Estimates, from a fitted model

Columns: ML-estimated formation enthalpy [eV/atom]; ML-estimated volume per atom V₀ [Å³]
Mg5Al4, -0.05, 20.3
Cd3S2IBr, -0.79, 27.8
NaY(GeO3)2, -2.55, 13.16
MoW5, -0.03, 15.72
Cs2LiLaCl6 (cesium lithium lanthanum chloride), -2.51, 30.5
Pb3W2, 0.34, 22.3
Er3Pr5O12, -3.80, 15.38
SrMnSi2O6, -3.07, 12.26
Tl2S3 (dithallium trisulfide), -0.24, 25.8
Sr1.704Ba0.02H2.447Br (space group P-3m1), -1.20, 18.95
CBr3, 0.00, 28.8
Fe2RuAl, -0.26, 12.76
Ta0.98Ti0.02C0.99, -0.74, 10.97
KPrCl4, -2.58, 28.0
Mn15Ge2MoO28, -2.04, 10.69
Be3Bi7, 0.08, 26.7
RuBr2O (space group Immm), -0.69, 21.1
NI3, 0.35, 36.8
PtAg2SnS4, -0.35, 21.8
B7Br6, -0.39, 21.6
CsHg15Br7O15, -0.56, 20.8
Bi5Rh4, -0.19, 21.8
Sc(BH4)3 (space group Fm-3c), -0.17, 10.50
Ho2TeO2 (space group P-3m1), -3.28, 18.85
CeCoSe3, -1.25, 21.3
MnAg, 0.02, 16.58
Na4Mo5P2O22, -2.18, 13.30
Ni2Sn3, -0.25, 18.23
Cu3VCd3, 0.03, 16.02
Zr3TiCdO9, -3.31, 11.91
Y5P3, -1.45, 24.0
HSb0.92B0.08F6, -2.23, 13.61